Estimates for ideal, clean interfaces

L12 ScRh3 (111) on top of hcp Os (0001)
functional: ML-predicted r2SCAN+rVV10
work of separation: 5.7 J/m²

fcc Pd (100) on top of tetragonal CuMnAs (001)
functional: ML-predicted r2SCAN+rVV10
work of separation: 4.5 J/m²

trigonal BeF2 (10-11) on top of cubic LuNiSb (110)
functional: ML-predicted r2SCAN+rVV10
work of separation: 1.2 J/m²

hexagonal Zn (0001) on top of hexagonal Zr (10-10)
functional: ML-predicted r2SCAN+rVV10
work of separation: 2.9 J/m²

rutile IrO2 (100) on top of rhombohedral PtTe (0001)
functional: ML-predicted r2SCAN+rVV10
work of separation: 0.8 J/m²

α-Al (111) on top of α-Ta (110)
functional: ML-predicted r2SCAN+rVV10
work of separation: 3.8 J/m²

tetragonal YSi2 (001) on top of hexagonal TaSi2 (0001)
functional: ML-predicted r2SCAN+rVV10
work of separation: 2.8 J/m²

monoclinic NbAs2 (001) on top of hexagonal TaSi2 (0001)
functional: ML-predicted r2SCAN+rVV10
work of separation: 3.4 J/m²